These calculated values have been blurred a little, so none is exact.

Result for the (Si_N–O_i) defect complex in beta-silicon nitride (remark: Si_N–O_i(+1) can rearrange into a lower defect; the host may rearrange around Si_N–O_i(+1); Si_N–O_i can rearrange into a lower defect), approximate r2SCAN level, metastable trap level Et − Ev (2+/+): about 0.63 eV.
Based on approximate HSE06, the trap level Et − Ev (+/0) for the (Te_P–V_Ga) defect complex in gallium phosphide is estimated at about 0.33 eV.
According to approximate r2SCAN, the trap level Et − Ev (2+/0) for the (O_N–V_N) defect complex in β-silicon nitride equals 1.50 eV.
Q: What is the approximate r2SCAN (VASP, relaxed, spin orbit: False) shift in the Schottky barrier for electrons for antimony replacing silicon at site 1 (surrounded by 2 Ge and 2 Si) in atomic layer 1 of sample 11 of an amorphous Ti0.50(Si,Ge)0.50 contact on Si0.5Ge0.5? A: about -0.4 eV.
Within the approximate HSE06 approximation, the pair binding energy (V_Ga (q = -3) + H_i (q = +1) → (V_Ga–H_i) (q = -2), > 0 is attractive) for the (V_Ga–H_i) defect complex in IGZO (#10, long-range-ordered alloy) (remark: v_Ga can rearrange into a lower defect) takes the value about 2.74 eV.
System: a Σ9(114) grain boundary in Co (structure 2) with C at interstitial sites 1 and 3; functional: approximate r2SCAN; average segregation energy per defect: -0.63 eV.
The predicted pair binding energy (neutral defects, > 0 is attractive) for the (Si_Hf–H_i) defect complex in polar orthorhombic hafnium oxide (#29), using approximate HSE06, is about 0.96 eV.
Going by approximate r2SCAN (VASP, relaxed), the shift in the Schottky barrier for electrons for gallium replacing silicon at site 1 (surrounded by 1 Ge and 3 Si) in atomic layer 2 of sample 4 of an amorphous Ti0.33(Si,Ge)0.67 contact on Si0.5Ge0.5 should be about 0.24 eV.
The approximate r2SCAN (Ansatz, relaxing) number for the average segregation energy per defect of Cu Σ3(111) GB + C (interstitial, site 1) is about 0.9 eV.
The approximate r2SCAN with hybrid band edges functional places the ΔEc (insulator relative to the semiconductor) for amorphous Ga0.8Ta0.2O1.7 on monolayer WS2 (remark: a learned potential made the glass; this method failed its lab check) at 0.1 eV.
The segregation energy relative to the bulk that approximate HSE06 with spin–orbit coupling assigns to sample 2 of the a-Ti0.33(Si,Ge)0.67/Si0.5Ge0.5 contact stack with Sn-for-Ge substitution in the amorphous layer (site 1, local environment: 1 Ti, 4 Ge) is about -0.04 eV.
The barrier height for holes going from the film to the substrate for the BaWO4 (101)/ScPO4 (100) heterojunction, according to approximate r2SCAN+rVV10 with HSE06 band edges, is about -0.55 eV.
The value we adopt for the approximate r2SCAN barrier height for holes going from GaAs to Ge of the heterojunction formed by GaAs on (110)-oriented Ge is -0.4 eV.
